Approximate values: calculated results with some random noise added.

The approximate r²SCAN value of the activation energy of diffusion for diffusion of Cu-site Zn via Cu vacancies in fcc Cu (No. 225) is 1.46 eV.
Evaluating the binding energy (positive if they attract) (between neutral defects) for C(As)-Sn(In) in CuAu-I ordered In₀.₅Ga₀.₅As (an ordered alloy) with approximate HSE06 gives 1.06 eV.
Property: migration barrier (within the (0 0 1) plane); system: Bᵢ diffusion in wurtzite ZnO (No. 186, +3 charge state); approximate HSE06 value: about 1.20 eV.
For NdAlO₃(0001) (R3̄c)/BaSiO₃(001) (P2₁2₁2₁) (remark: 4f levels left out), the approximate r²SCAN+rVV10 with HSE06 band edges valence offset (film less substrate) is about -0.2 eV.
The entry for the Ge₀.₁₅₆₂₅Si₀.₈₄₃₇₅/Ge heterojunction, coherently strained to (001)-oriented Si₀.₅Ge₀.₅ records the approximate HSE06 + spin-orbit coupling electron barrier from the first layer into the second as about 0.47 eV.
The table lists the approximate PBE0 transition level above valence band (+1/0) for F(O)-Lu(Hf) in monoclinic HfO₂ (No. 14) as 0.42 eV.
With approximate HSE06, the transition level below conduction band (+1/0) for S(Si)-Te(Si) in diamond cubic Si is 0.2 eV.
Approximate r²SCAN | C(O)-C(O) in ferroelectric orthorhombic HfO₂ (remark: a level of C_O–C_O may be missing) | lowest energy found relative to the nearest pair (charge -4, 3.53 Å apart) | about -0.18 eV
Within approximate r²SCAN, the top of the highest hop in which the guest moves for diffusion of Ga-site Hf via Ga vacancies in β-Ga₂O₃ (No. 12, -2 charge state) (remark: r2SCAN's barrier changed by -0.35 eV from the smaller supercell to the larger, so it may not be converged in the cell's size) comes to about 1.9 eV.
In this work, the segregation energy (from the interior of Si0.75Ge0.25) for substitutional Sb on Ge or Si sites at the Si/Si₀.₇₅Ge₀.₂₅(001) heterointerface (0.83×10¹⁴ per cm²) (remark: the alloy is an ordered stand-in) at the approximate r²SCAN level is 0.06 eV.
Within the approximate r²SCAN+rVV10 with HSE06 band edges approximation, the hole barrier from the lower sheet into the upper for a Cu₂WS₄/HfNBr heterobilayer (remark: this method failed a lab check: barrier for holes) takes the value -1.1 eV.
The approximate r²SCAN top of the highest hop in which the guest moves for diffusion of P-site Se via P vacancies in zinc-blende InP (No. 216, neutral) is 2.1 eV.
Modelling Mg(Sc)-V(O) in cubic Sc₂O₃ with approximate r²SCAN, one finds that the lowest energy found relative to the nearest pair (charge +1, 3.68 Å apart) is 0.79 eV.
